Estimated by a model fitted to DFT

estimated HSE06 gives Ba on Hf's site next to Be on Hf's site in monoclinic HfO2 [P21/c] (remark: shallow levels aren't counted) a (0/-2) level measured from the valence band maximum of 1.44 eV.
estimated HSE06 predicts that Cl in place of one C atom paired with N replacing a C atom in 3C-SiC (remark: shallow levels aren't counted) has a CBM-referenced depth of ε(+3/+2) of 1.03 eV.
ML-HSE06 predicts that a single B atom replacing Al with the Fe_Al substitutional defect as its nearest neighbour in α-Al2O3 has a binding energy (positive if they attract) (B_Al(0) + Fe_Al(0) → B_Al–Fe_Al(0)) of 0.32 eV.